tetragonal InAlSb2 in I-42d, Mg incorporated on the Al sublattice, optimal growth conditions for forming the defect by ML-r2SCAN+rVV10 with HSE06 band edges (remark: further charges may be stable) -> formation energy with the Fermi level at midgap 0.14 eV
Ti5CoGe3 in Cmcm by ML-r²SCAN -> formation energy per atom -0.65 eV atom⁻¹
a-SiO2/a-HfO2 interface with Gd–Te oxide interlayer (cation ratio 75:25) by ML-r²SCAN (remark: a learned potential made the glass; this method failed a lab check; the HfO2 is largely crystalline) -> threshold voltage shift -0.466 V
cubic Co3Pd in Fm-3m by ML-PBEsol -> electrical resistivity at 300 K 3.17 μΩ·cm
tetragonal BiScO4 in I41md by ML-r²SCAN (remark: without LO-TO splitting) -> highest optical phonon frequency at Γ 695 cm-1
tetragonal Al2Ga5P7 in I4/mmm, (112) surface by ML-r²SCAN -> surface energy σ 0.68 J/m2
Ni-doped Ru at 550 K by ML-r²SCAN -> segregation free energy at grain boundaries (ΔF_seg) -0.38 eV
orthorhombic BaAu2P4(011) covered by cubic LiBr(100) by ML-r2SCAN+rVV10 (remark: this method failed a lab check) -> work of separation 0.33 J/m2
monoclinic CuHgGaSe3 in P21, (001) surface by ML-r²SCAN -> surface energy σ 0.26 J/m2
rhombohedral NaCu6Se4 in R-3m by ML-r²SCAN -> plasma energy 2.09 eV
rhombohedral neodymium aluminum borate, Al-on-Nd antisite defect by ML-DD-RSH-CAM (remark: further charges may be stable; 4f levels left out) -> (0/-) CTL above the VBM 7.07 eV
Ag2ZnSiSe3S in Cm, Se vacancy by ML-r2SCAN+rVV10 with HSE06 band edges (remark: further charges may be stable) -> (0/-) CTL above the VBM 1.19 eV
largely disordered Ca3Ir/a-HfO2 interface by ML-r²SCAN (remark: a learned potential made the glass; this method failed a lab check) -> effective gate work function φm,eff 3.31 eV
trigonal TiMnCoN in P-3m1 by ML-r²SCAN -> bulk modulus B 179 GPa
3C-SiC(100)–Fe interface by ML-r²SCAN -> specific interface energy γi 3.92 J/m2
monoclinic CsRbC4N6 in C2/c by ML-r²SCAN (remark: without LO-TO splitting) -> highest optical phonon frequency at Γ 2256 cm-1
a-Y0.56Mg0.27Ti0.1Si0.07O1.45 by an ML model of a learned potential -> ρ 4.42 g cm⁻³
orthorhombic Sr4Zn3In in Pmm2 by ML-r²SCAN -> formation energy per atom -0.28 eV atom⁻¹
wurtzite-structured GaN(11−20) covered by CuZn(110) by ML-r2SCAN+rVV10 with HSE06 band edges -> barrier height ΦBn 1.37 eV
Tb5ZnTe4 in I4/m, (100) surface by ML-r²SCAN -> electron work function 3.28 eV
MgZnGe2P4 in R32, Mg migration by the vacancy mechanism, charge: 2, path: the easiest by ML-r2SCAN on a learned potential's paths -> activation barrier for hopping 0.98 eV
rhombohedral trifluoride-structured AlF3(10−10) covered by Sb(0001) by ML-r2SCAN+rVV10 with HSE06 band edges -> barrier height ΦBn 2.19 eV
orthorhombic NH4PbCl3 in Pnma by ML-r2SCAN+rVV10 (remark: without LO-TO splitting) -> highest optical phonon frequency at Γ 3400 cm-1
triclinic Ca2Mg4MnO8 in P-1 by ML-r2SCAN+U -> shear modulus 92 GPa
stack with Ge oxide between amorphous SiO2 and amorphous HfO2 at a coverage of 10.9×10¹⁴ cations/cm² by ML-r²SCAN (remark: a learned potential made the glass; this method failed a lab check; the HfO2 is largely crystalline) -> threshold voltage shift -0.060 V
cubic KBr(100) on top of cubic Si(110) by ML-r2SCAN+rVV10 with HSE06 band edges -> valence-band edge of KBr above that of Si -2.64 eV
Co4P2PdO8F4 in C2/c, F migration by the vacancy mechanism, charge: -1, path: the easiest by ML-r2SCAN on a learned potential's paths -> activation barrier for hopping 0.89 eV
hexagonal HfCrP in P-62m, neutral P-site vacancy, P-rich limit by ML-r²SCAN -> formation energy E_f 3.98 eV
Ti2OsRh3 in P-62m by ML-r2SCAN, from the Fermi surface -> mean free-carrier plasma frequency ωpl 3.79 eV
trigonal GdPdSbO6 in P312, Sb-on-O antisite defect by ML-r2SCAN with HSE06 band edges (remark: further charges may be stable) -> (+/0) CTL above the VBM 2.17 eV
pseudobrookite-structured Ta3N5(011) covered by Ru(0001) by ML-r2SCAN+rVV10 (remark: this method failed a lab check) -> work of separation 2.24 J/m2
monoclinic NaLuV4Co2SbO14 in P21/c by ML-HSE06 -> ε_inf 4.93